Approximate values from a learned model for known or invented materials.

When Ba$_7$Ti$_2$Ta$_4$O$_{21}$ (space group No. 166) is calculated with ML-HSE, the estimated least direct gap is 4.32 eV.
We ran ML-r2SCAN+U+rVV10 on Sr$_6$HfTl$_3$Fe$_6$O$_{20}$ (space group No. 63) and found that its estimated least direct gap is 0.70 eV.
We ran ML-HSE on Rb3Sc2Br9 (space group P63/mmc) and found that its estimated least direct gap is 4.09 eV.
When Cs$_3$RbPb$_2$Ge$_2$ (space group No. 122) is calculated with ML-HSE, the estimated least direct gap is 1.37 eV.
When Sr$_4$Sb$_2$Se (space group No. 62) is calculated with ML-HSE, the estimated least direct gap is 1.43 eV.
When Sn$_{17}$H$_{14}$O$_4$ (space group No. 2) is calculated with ML-r2SCAN+rVV10, the estimated least direct gap is 1.18 eV.
We ran ML-r2SCAN+U on Cu$_2$(OH)$_3$F (space group No. 8) and found that its estimated least direct gap is 2.23 eV.
When RhPSe (space group No. 61) is calculated with ML-r²SCAN, the estimated least direct gap is 1.30 eV.
When BaBe$_2$(AsO$_4$)$_2$ (space group No. 164) is calculated with ML-HSE, the estimated least direct gap is 6.06 eV.
When PtNiK6H2S4O12Cl4 (space group Cm) is calculated with ML-HSE, the estimated least direct gap is 4.09 eV.
We ran ML-r²SCAN on AuGeVCl$_6$ (space group No. 15) and found that its estimated least direct gap is 0.66 eV.
When Ba$_2$PdIrO$_6$ (space group No. 12) is calculated with ML-HSE, the estimated least direct gap is 1.70 eV.
When Mg$_4$B$_6$O$_{13}$ (space group No. 143) is calculated with ML-HSE, the estimated least direct gap is 7.84 eV.
We ran ML-HSE on Hg5Ga2Se8 (space group P-4) and found that its estimated least direct gap is 0.86 eV.
When Ca$_6$BeNi$_2$O$_9$ (space group No. 2) is calculated with ML-r²SCAN, the estimated least direct gap is 2.51 eV.
We ran ML-r²SCAN on CsRh3S5 (space group C2/m) and found that its estimated least direct gap is 0.77 eV.